| formula | space group | method | Poisson's ratio σ |
|---|---|---|---|
| BSbO4 | Cmmm | ML-r2SCAN | 0.26 |
| CaIrZn | Cm | ML-r2SCAN | 0.32 |
| KPuO2(CO3) | P63/mmc | ML-r2SCAN+U | 0.26 |
| SrCaCd2O4 | Cmmm | ML-r2SCAN | 0.29 |
| Y4TiRh5 | R-3 | ML-r2SCAN | 0.38 |
| Ba2SrZn6Pt3 | Amm2 | ML-r2SCAN | 0.33 |
| GeAs8Pt2Pb | Cmmm | ML-r2SCAN+U | 0.28 |
| Ag2HgO2 | I4/mmm | ML-r2SCAN | 0.41 |
| NiNb4Te8 | P63/mmc | ML-r2SCAN | 0.23 |
| LaB3O6 | C2/c | ML-r2SCAN | 0.31 |
| Ta3Cr12Ga3S29 | F-43m | ML-r2SCAN+rVV10 | 0.27 |
| Ti2Mg | I4/mmm | ML-r2SCAN | 0.28 |